Estimated by a model fitted to DFT

Calculations on I4/mcm Ta2Ni(110) on R-3m MgCN2(01-12) with ML-r2SCAN+rVV10 (remark: this method failed a lab check: work of separation) yield an interface separation energy of 1.8 J/m².
With ML-r2SCAN+rVV10, we obtain for a ScSe (100)/AlGaAs2 (112) [zincblende (110)] junction (remark: this method failed a lab check: work of separation) an interface separation energy of 0.9 J/m².
Calculations on Pm-3m TiRu(111) on Pm-3m YMg(100) with ML-r2SCAN+rVV10 yield an interface separation energy of 3.9 J/m².
With ML-r2SCAN+rVV10, we obtain for a Ru5Si3 (110)/PtSn2 (110) junction an interface separation energy of 2.7 J/m².
With ML-r2SCAN+rVV10, we obtain for a TaO2 (110)/LaSeF (0001) junction (remark: this method failed a lab check: work of separation) an interface separation energy of 1.6 J/m².
Calculations on a MoGe2 (101)/HfB2 (11-20) junction with ML-r2SCAN+rVV10 yield an interface separation energy of 4.1 J/m².
With ML-r2SCAN+rVV10, we obtain for an YbSi2 (11-20)/HfTe5 (010) junction an interface separation energy of 0.5 J/m².
Calculations on a NiB (110)/XeF2 (101) junction with ML-r2SCAN+rVV10 (remark: this method failed a lab check: work of separation) yield an interface separation energy of 1.1 J/m².
With ML-r2SCAN+rVV10, we obtain for a TiGa3 (101)/Ru (0001) junction an interface separation energy of 4.2 J/m².
With ML-r2SCAN+rVV10, we obtain for TiN(001) on PtCoO2(11−20) (delafossite structure) (remark: this method has passed no lab check, and failed one on pairs that react) a work of interfacial separation per unit area of 2.2 J/m².
With ML-r2SCAN+rVV10, we obtain for an YRh2 (100)/LuRh2 (100) junction an interface separation energy of 4.7 J/m².
With ML-r2SCAN+rVV10, we obtain for I4/mmm TiH2(101) on R-3m KPrTe2(0001) (remark: this method failed a lab check: work of separation) an interface separation energy of 0.3 J/m².